Fe$_{0.68}$B$_{0.2}$P$_{0.12}$ glass / ML-r²SCAN (remark: a learned potential made the glass) / ρ: 6.96 g/cm³
amorphous La$_{0.35}$Al$_{0.31}$Zr$_{0.19}$Y$_{0.15}$O$_{1.59}$ / ML-r2SCAN+rVV10 (remark: a learned potential made the glass) / ρ: 5.16 g/cm³